Output of a DFT surrogate (not first-principles results).

We ran ML-r²SCAN on amorphous Hf57Al28Si15 oxynitride with 50% N (remark: a learned potential made the glass) and found that its ε_s is 17.5. We ran ML-r2SCAN+rVV10 on 1L-ZrSe2 contacted by Nb(110) and found that its unrelaxed separation energy per unit area is 2.16 J/m². When PtSnS4 [P3m1, trigonal] is calculated with ML-r2SCAN+rVV10, the E_form is -0.47 eV/atom. We ran ML-r2SCAN+rVV10 on Ag8PtBr7Cl5 [P-1] (at 300 K) and found that its isotope-pure lattice thermal conductivity (LTC) is 0.292 W/m·K. When CdF2(111) on a Sr3V2O8(0001) substrate is calculated with ML-r2SCAN+rVV10 (remark: this method failed a lab check), the ideal work of separation is 0.62 J/m². We ran ML-r²SCAN on the (010) ZrPt surface [Cmcm, orthorhombic] and found that its electron work function is 3.83 eV. We ran ML-r²SCAN on DyMoH4 [Pbam, orthorhombic] (remark: without LO-TO splitting) and found that its highest phonon wavenumber at q = 0 (without LO–TO splitting) is 1650 cm-1. When MgIn [R-3m] is calculated with ML-r²SCAN, the shear modulus is 16.1 GPa. We ran ML-r2SCAN+rVV10 on the (010) surface of In2BiO2 [Cmce] and found that its surface formation energy is 0.68 J/m². When Al0.125Ga0.875Sb/AlAs0.3125P0.0625Sb0.625 on GaSb(001) is calculated with ML-HSE06 with spin–orbit coupling (remark: this method failed a lab check), the valence-band edge of the first layer above that of the second layer is 0.51 eV. When the (010) La3AlOSe5 surface [Pnma, orthorhombic] (from the bulk band edges) is calculated with ML-HSE, the E_vac − E_VBM is 6.06 eV. When Pb2O3(10-2) on CuAlSe2(110) is calculated with ML-r2SCAN+rVV10 with HSE06 band edges, the valence-band edge of the film above that of the substrate is -0.93 eV. We ran an ML model of a dielectric-dependent hybrid with spin–orbit coupling on the β-Al0.75In0.5Ga0.75O3/β-Al0.75Ga1.25O3 interface on a (010) β-Al0.75In0.5Ga0.75O3 substrate (remark: this method failed a lab check) and found that its valence-band edge of the first layer above that of the second layer is -0.04 eV. When ZnGaSnAs3 [Cm] is calculated with ML-r2SCAN+rVV10, the estimated electronic band gap is 0.33 eV. When Na9RhSi6O18 [R3c, rhombohedral] is calculated with ML-r²SCAN, the shear modulus is 48.3 GPa. We ran ML-GGA-PBEsol on Fe3RhN [Pm-3m, cubic] and found that its room-temperature resistivity is 37.5 uOhm cm.